Estimates from a network trained on simulations for known or invented materials (not calculations).

CuPbTlSiO4 (No. 4), temp. 300 K by ML-r2SCAN+U -> isotopically pure lattice thermal conductivity 0.6 W/(m K)
SrYPt6 (Amm2) by ML-r2SCAN -> plasma frequency 3.9 eV
CdAuPt3 (No. 11) by ML-r2SCAN -> formation energy -0.2 eV per atom
Ga2MgO4 (No. 91), Si substitutional on Ga by ML-DD-RSH-CAM (remark: further charges may be stable) -> transition level above valence band (+1/0) 6.4 eV
CoRhZn2 (I4/mmm), (103) surface by ML-r2SCAN -> surface energy 1.8 J/m²
Ba9Si2Te6 (No. 14), (10-1) surface by ML-r2SCAN+rVV10 -> ionization potential 3.0 eV
ScTe(10-11) (P6_3/mmc) on top of InGaP2(112) (P-4m2) [zincblende (110)] by ML-r2SCAN+rVV10 with HSE06 band edges (remark: this method failed a lab check) -> electron barrier 0.8 eV
AmCrBa2O6 (No. 225) by ML-r2SCAN+U -> mean electron effective mass 5 electron masses
Ir2In7Se2 (No. 44), (021) surface by ML-r2SCAN -> surface energy 0.6 J/m²
CrBaIO6 (No. 149) by ML-r2SCAN, quasi-harmonic to first order -> mean linear thermal expansion at 300 K by r2SCAN 5 10⁻⁶/K
Bi2Ra3O6 (No. 139), O interstitial migration, ion charge: -2, path: the easiest by ML-HSE06 on a learned potential's paths -> migration barrier 1.0 eV
AuIr4Dy (No. 216) by ML-r2SCAN -> plasma frequency 3.9 eV
Pt (Fm-3m), dilute Rh solute by ML-r2SCAN -> heat of solution from its element -0.2 eV
CaBa2Bi2 (P-3m1) by ML-PBEsol+U -> electronic permittivity 11
NaSb0.25Nb0.75O3/KTaO3 interface on GdScO3(001) by an ML model of a dielectric-dependent hybrid+SOC (remark: this method failed a lab check) -> electron barrier from the first layer into the second 0.3 eV
glassy Ti/K-doped SiO2 (11 cation % Ti and 8 cation % K) by ML-r2SCAN+rVV10 (remark: a learned potential made the glass) -> density 2.3 g/cm³